ML estimates for real and hypothetical materials (not calculations):

[ML-DFT-r2SCAN] F-terminated diamond(110) with a Rh2Si overlayer: interface energy = -3.0 J/m²
[ML-DFT-r2SCAN] AlN(10-10) with a Co overlayer: interface energy = 3.4 J/m²